hexagonal BaAs2O6 (P6_3/mcm) (300 K) was studied in ML-r2SCAN, where its median mean free path of heat carriers equals 32.5 nm.